# Output of a DFT surrogate for known or invented materials (not simulated directly)

ML-r2SCAN with HSE06 band edges run on TiOs contact to Si(001) (remark: this method failed a lab check) finished: Schottky barrier Φ_n = 0.33 eV
ML-r2SCAN with HSE06 band edges run on Pd3P on GaN(10-10) (remark: this method failed a lab check) finished: Schottky barrier Φ_n = 1.20 eV
ML-r2SCAN with HSE06 band edges run on Hf contact to diamond(111) (remark: this method failed a lab check) finished: Schottky barrier Φ_n = 4.10 eV
ML-r2SCAN with HSE06 band edges run on RhPb2 contact to O-terminated diamond(001) (remark: this method failed a lab check) finished: Schottky barrier Φ_n = 2.94 eV
ML-r2SCAN with HSE06 band edges run on Nb3Rh contact to GaAs(001) (remark: this method failed a lab check) finished: Schottky barrier Φ_n = 0.60 eV
ML-r2SCAN with HSE06 band edges run on TiNi2Ga contact to ZnTe(001) (remark: this method failed a lab check) finished: Schottky barrier Φ_n = 1.15 eV
ML-r2SCAN with HSE06 band edges run on Nb5Si3 contact to AlSb(001) (remark: this method failed a lab check) finished: Schottky barrier Φ_n = 1.00 eV
ML-r2SCAN with HSE06 band edges run on TaB2 contact to AlN(0001) (remark: this method failed a lab check) finished: Schottky barrier Φ_n = 2.74 eV